formula  space group  system  functional  ionization potential [eV]
C$_{13}$H$_{20}$N$_{2}$O$_{5}$ (1 0 0)  C2/c  from the bulk band edges  ML-r2SCAN meta-GGA  5.25